formula  symmetry  case  theory  Em [eV]
RhIn2  P4/mmm  Rh migration by the vacancy mechanism, path: the easiest  ML-r²SCAN on a learned potential's paths  1.84
Ce2CuGe3  P-6m2  Ge migration by the vacancy mechanism, path: the easiest  ML-r²SCAN on a learned potential's paths  0.56
RbHg5Cl11  C2/m  Rb migration by the interstitial mechanism, charge: 1, path: the easiest  ML-r²SCAN+rVV10 on a learned potential's paths  0.61
PrInSnSe2S2  P-42m  Vac_Se migration, ion charge: -2, path: the easiest  ML-r²SCAN+rVV10 on a learned potential's paths  0.78